Learned estimates of DFT results for known or invented materials

* ScMgAg (No. 107): ML-r²SCAN plasma frequency 4.5 eV
* Ce6NbO12 (No. 71): ML-r²SCAN+U plasma frequency 0.3 eV
* Lu2InSi2 (No. 10): ML-r²SCAN plasma frequency 3.7 eV
* MnAl2 (No. 141): ML-r²SCAN plasma frequency 3.2 eV
* PdHgO2 (No. 12): ML-r²SCAN plasma frequency 1.3 eV
* Mo5ReO12 (No. 12): ML-r²SCAN+U plasma frequency 1.2 eV
* LaPt2B2C (No. 139): ML-r²SCAN plasma frequency 4.9 eV
* PtAg4Mg5 (No. 123): ML-r²SCAN plasma frequency 7.7 eV
* YRh5As2 (No. 71): ML-r²SCAN plasma frequency 3.6 eV
* Ba2Pt5Cu5 (No. 47): ML-r²SCAN plasma frequency 3.9 eV
* Hf2Rh2In (I4/mmm): ML-r²SCAN plasma frequency 4.0 eV
* Ta5Nb4In2 (No. 12): ML-r²SCAN plasma frequency 3.1 eV
* Lu2MgGe2 (P4/mbm): ML-r²SCAN plasma energy in r2SCAN 2.9 eV
* Sc2RuAg2 (No. 139): ML-r²SCAN plasma frequency 4.1 eV
* Ba5Al9 (No. 166): ML-r²SCAN plasma frequency 2.6 eV
* BaAu4Bi (No. 12): ML-r²SCAN plasma frequency 3.7 eV
* PdCr2O6 (No. 157): ML-r²SCAN plasma frequency 0.7 eV
* Ca6Ta3GaH18Pd3 (No. 139): ML-r²SCAN plasma frequency 2.6 eV
* La4NiCu3 (No. 6): ML-r²SCAN plasma frequency 2.8 eV
* Ca2CuAu4Al3 (No. 221): ML-r²SCAN plasma frequency 5.8 eV
* Al9Ga2C3Cl (R3m): ML-r²SCAN plasma frequency 2.8 eV
* Al2Fe9CuPd14 (No. 67): ML-r²SCAN plasma frequency 4.7 eV
* HfMn4Cu27 (No. 5): ML-r²SCAN plasma frequency 3.4 eV
* Ba2PtAl3 (No. 166): ML-r²SCAN plasma frequency 4.4 eV